Neural-network predictions (not first-principles results).

Q: What does ML-r2SCAN+U and HSE06 give for NiMn4O5 [I4/m]?
A: The static permittivity is 16.9.